Surrogate-model predictions

Q: What does ML-predicted r2SCAN+rVV10 give for Fd-3m LuRh2(100) on P63/mmc NiAs(10-10)?
A: The work of separation W_sep is 3.58 J m-2.

Q: What does ML-predicted r2SCAN+rVV10 give for ZrS₃(001) on top of Sr₂Sn(100)?
A: The work of separation W_sep is 1.06 J m-2.

Task: estimate the ML-predicted r2SCAN+rVV10 result for R-3m PdCoO2(01-15) on Pm-3m MgAg(110).
Answer: work of separation W_sep 2.55 J m-2

Q: What does ML-predicted r2SCAN+rVV10 give for Zr₂Ni(211) on top of hexagonal MoTe₂(0001) (remark: this method failed a lab check: work of separation)?
A: The work of separation W_sep is 1.38 J m-2.